Formula & Symmetry & System & Functional & Remark & Result \\
\hline
BaZrP$_{2}$S$_{8}$ & C2/m & neutral $\mathrm{Vac_{S}}$ center, sulfur-rich environment & ML-DFT (r2SCAN) & - & E$_{f}$ 1.1 eV \\
Ag$_{5}$YBa$_{2}$Se$_{6}$ & C2/m & (112) surface plane & ML-r2SCAN+rVV10 & - & ionization potential 4.9 eV \\
GaIn$_{2}$P$_{3}$ & I$\bar{4}$m2 & $\mathrm{P_{i}}$ center & ML-r2SCAN+rVV10 with HSE06 band edges & further charges may be stable & acceptor level (0/-) above E$_{v}$ 1.2 eV \\
InGa3O6 & Pna21 & In vacancy & ML-r2SCAN with HSE06 band edges & further charges may be stable & acceptor level (0/-) above E$_{v}$ 1.7 eV \\
TlLi$_{6}$P$_{3}$ & P2 & - & ML-DFT (r2SCAN) & - & formation enthalpy -0.6 eV per atom \\
P4/nmm LiOH(001)/R$\bar{3}$m SrNiF$_{6}$(11$\bar{2}$0) & - & - & ML-r2SCAN+rVV10 & this method failed a lab check & work of separation 0.4 J m-2 \\
TiHfN & Cmmm & - & ML-DFT (r2SCAN) & - & intrinsic resistivity at 300 K 26 μΩ cm \\
Sn$_{7}$Ag$_{2}$Sr$_{3}$ & P2/m & (110) surface plane & ML-DFT (r2SCAN) & - & E$_{vac}$ − E$_{F}$ 3.7 eV \\
Y2SeS2 & Immm & - & ML-r2SCAN+rVV10 & without LO-TO splitting & top zone-centre optical mode 299 cm-1 \\
NiNa$_{5}$O$_{4}$ & P$\bar{3}$m1 & - & ML-hybrid DFT (HSE06) & - & estimated energy gap 2.5 eV \\
Mg$_{3}$SrSiN$_{4}$ & I4$_{1}$/a & - & ML-hybrid DFT (HSE06) & - & estimated energy gap 3.8 eV \\
CaMg2N2 & P-3m1 & N vacancy & ML-r2SCAN with HSE06 band edges & further charges may be stable & donor level (+/0) above E$_{v}$ 3.2 eV \\